Predictions of a model fitted to DFT

[ML-r²SCAN+rVV10] H10C8S2N4O [P2/c]: energy offset between the first and second valence bands = 0.001 eV
[ML-r²SCAN+rVV10] C14H10ClN [Cc]: energy offset between the first and second valence bands = 0.001 eV